Neural-network predictions for possibly hypothetical materials:

| Compound | Space group | Case | Functional | Remark | Result |
|---|---|---|---|---|---|
| TeRh2AuSe3 | R-3m | - | ML-DFT-r2SCAN | - | formation energy from the elements -0.4 eV/atom |
| RaHf4Cu2RuO14 | P21/c | (010) surface, from the bulk band edges | ML-DFT-HSE06 | - | ionisation energy 6.7 eV |
| Si(001) covered by TiN, with Se segregation | - | - | ML-r2SCAN with HSE06 band edges | this method failed a lab check | Schottky barrier to the conduction band 0.5 eV |
| SrPdZnGa | R3m | - | ML-DFT-r2SCAN | - | shear modulus 25 GPa |
| Ba2Al35Zn3Ir40 | Pm-3m | (111) slab | ML-DFT-r2SCAN | - | surface energy 2.0 J/m^2 |
| non-crystalline Si0.6Al0.19B0.13Mg0.08O1.237N0.349 | - | - | ML-r2SCAN+rVV10 | a learned potential made the glass | Young's modulus (Y) 103 GPa |
| non-crystalline Si39S61 | - | - | ML-r2SCAN with HSE06's shift | a learned potential made the glass; this method failed a lab check | predicted Tauc bandgap Eg 3.1 eV |
| Au3Bi | P63/mmc | - | ML-DFT-r2SCAN | - | predicted band gap 0.0 eV |
| Pt3As2 | Ibam | (110) slab | ML-RPBE | - | Ead of C using RPBE 3.3 eV |
| ordered MgVIn0.5Ga0.5W | P4/mmm | - | ML-DFT-HSE06 | - | predicted band gap 0.0 eV |
| Pb(111)/MgO(110) (rock salt structure) interface | - | - | ML-r2SCAN+rVV10 | this method failed a lab check | reversible work per unit area to separate the interface into two free surfaces 0.9 J/m^2 |
| BaLaSbO5 | P2_1/c | - | ML-DFT-r2SCAN | - | average electron effective mass 0.5 m₀ |
| NaBiO2 | R-3m | (10-14) slab | ML-r2SCAN+rVV10 | - | surface energy 0.4 J/m^2 |
| H26C36S5O5 | C2/c | - | ML-DFT-r2SCAN | - | isotopically pure average lattice thermal conductivity at 300 K (r2SCAN, BTE) 1.7 W/m-K |
| junction between β-Ga1.25Al0.75O3 and β-In0.5Al1.5O3, pseudomorphic on β-Al0.25Ga1.75O3(001) | - | - | an ML model of a dielectric-dependent hybrid + spin-orbit coupling | this method failed a lab check | conduction band step from β-Al0.75Ga1.25O3 to β-Al1.5In0.5O3 0.1 eV |
| ordered PdTe1.5Se0.5 | P6_3mc | (10-10) slab | ML-RPBE | - | Ead of C using RPBE 4.3 eV |